Neural-network predictions for real and hypothetical materials (not simulated directly).

| formula | space group | method | remark | result |
|---|---|---|---|---|
| Ni2Sb3Se | Pm | ML-r2SCAN | - | bulk modulus K 92 GPa |
| junction between Si and Si0.78125Ge0.1875Sn0.03125, coherently strained to (001)-oriented Ge | - | ML-HSE06+SOC | this method failed a lab check | conduction-band offset (Si0.78125Ge0.1875Sn0.03125 minus Si) 0.22 eV |
| AgBeGaTe3 | P3 | ML-r²SCAN+rVV10 | - | m_h* 0.49 mₑ |
| PdCu6Co2Mg2 | R3c | ML-r2SCAN | - | modulus of rigidity 51 GPa |
| CaSb2 | C2/m | ML-r²SCAN+rVV10 | - | ħω_p 3.53 eV |
| CsBr(100) on Ba2CaWO6(110) | - | ML-r²SCAN+rVV10 | this method failed a lab check | interfacial work of separation 0.62 J/m^2 |
| stack with a mixed oxide of lithium (75%) and titanium (25%) between amorphous SiO2 and amorphous HfO2 | - | ML-r2SCAN | a learned potential made the glass; this method failed a lab check; the HfO2 is largely crystalline | ΔV_th -0.780 V |
| C6H14Cl2CaN2S4 | P2_1 | ML-HSE06 | - | estimated band gap 4.81 eV |
| PtBaSi3 | I4mm | ML-r2SCAN | - | resistivity ρ at 300 K 24.9 uOhm cm |
| Ruddlesden-Popper Ni2K3F7 | - | ML-r²SCAN+U | without LO-TO splitting | ω_max(Γ) 466 cm-1 |
| YCsSe2 | R-3m | ML-r2SCAN | - | bulk modulus K 38.7 GPa |
| Ga2NbZr2 | P4/mbm | ML-r2SCAN | - | E_form -0.53 eV/atom |